At the ML-r²SCAN+U level, Ga₂(VO₄)₃ [R3̄c, No. 167] shows a formation energy per atom of -2.00 eV/atom.